# Estimates from a network trained on simulations for materials that may not exist (not simulated directly)

Calculations on TiGe3O8 (Immm) with ML-r2SCAN, averaged at 300 K, over all directions yield an avg. m_h* of 1.51 m₀.
Calculations on Ca₅CdO₆ (C2/m) with ML-r2SCAN+U yield a m_h* of 2.46 m₀.
With ML-r2SCAN, we obtain for K₃CaSn₂Bi₃F₁₈ (P1̄) a m_h* of 5.1 m₀.
Calculations on Ti₃V₂ZnPb₂O₁₂ (I4̄) with ML-r2SCAN+U yield a m_h* of 7.9 m₀.
Calculations on Tl4La3YS8 (R-3m) with ML-r2SCAN+rVV10 yield a m_h* of 0.42 m₀.
With ML-r2SCAN, we obtain for K₃Eu(PO₄)₂ (C2/m) a m_h* of 8.1 m₀.
Calculations on TlTaTe₂O₆ (Pmn2₁) with ML-r2SCAN yield a m_h* of 1.84 m₀.
Calculations on Sr3Sn2P4 (P21/c) with ML-r2SCAN+rVV10 yield a m_h* of 0.77 m₀.
Calculations on YHS (P6₃/mmc) with ML-r2SCAN yield a m_h* of 0.41 m₀.
Calculations on PdSnF₆ (P3̄1c) with ML-r2SCAN yield a m_h* of 24.1 m₀.
Calculations on NiTi(VO₄)₂ (C2/m) with ML-r2SCAN yield a m_h* of 2.64 m₀.
With ML-r2SCAN, we obtain for Cs2TiSe3 (Pnma) a m_h* of 1.60 m₀.